Approximate values from a learned model for known or invented materials (not first-principles results):

We ran ML-r²SCAN shifted to the HSE06 gap on tetragonal KH4Cl5 (space group I4_1/a) and found that its refractive index at 589 nm (E ⊥ c) is 1.6. We ran ML-r²SCAN+U shifted to the HSE06 gap on triclinic HgCrVAs2O8F2 (space group P-1) and found that its threshold energy for direct absorption of 1 per micrometer is 3.1 eV. When orthorhombic ScLa3Se4 (space group Cmmm) is calculated with ML-r²SCAN+rVV10, the single-crystal elastic constant C12 is 23 GPa. We ran ML-r²SCAN on CaNi5Ga2 (space group Immm) and found that its density of states at the Fermi energy is 0.48 per eV per atom.